Learned estimates of DFT results for real and hypothetical materials

ML-r²SCAN run on MgSc2Zn4Ag2S9 (space group Pm), neutral missing magnesium atom, Mg-rich finished: defect formation energy = 4.85 eV